Co<sub>4</sub>SiTe<sub>4</sub>S<sub>4</sub> in P6<sub>3</sub>/mmc by ML-r2SCAN → vibrational free energy (100 K) 36.4 meV/atom
In0.8125Al0.1875As0.5625P0.4375/Al0.75Ga0.25As0.1875Sb0.8125 on InP(001) by ML-HSE06 + spin-orbit coupling → predicted second layer's gap 1.17 eV
In<sub>2</sub>Sr<sub>2</sub>O<sub>5</sub> in Ima2, Y<sub>Sr</sub> center by ML-HSE06 (remark: further charges may be stable) → transition level below conduction band (+1/0) 0.02 eV
La6Zn4O13 in P1 by ML-r2SCAN+U → electron mass (along c) 0.53 m_e
ReLi<sub>3</sub>Te<sub>4</sub> in P-43m, Re<sub>Li</sub> center, under the most favorable growth conditions for the defect by ML-r2SCAN+rVV10 with HSE06 band edges (remark: further charges may be stable) → formation energy with Fermi level at valence band top (charge +1) 1.77 eV
yttrium orthovanadate in Cmcm by ML-r2SCAN shifted to the HSE06 gap + spin-orbit coupling → efficiency of an ideal solar cell 0.5 μm thick by direct absorption 0.0 %
Bi<sub>2</sub>HgS<sub>4</sub> in Fd-3m by ML-r2SCANh → net moment 0.000 μB/atom
IrCr in P4/mmm by ML-r2SCAN → Debye temperature 446 K
LiHP2O6 in C2/c by ML-DD-r2SCANH with spin-orbit coupling → excess of the least direct gap over the band gap by DD-r2SCANH 0.055 eV
Co2InSi2 in I4/mmm by ML-r2SCAN → reflectance (650 nm) 46.6 %
Ag<sub>8</sub>Fe<sub>4</sub>Er in I4/mmm by ML-r2SCAN → hydrostatic bulk modulus 106 GPa
BiIrO3 in R-3 by ML-HSE06 → net moment 0.000 μB/atom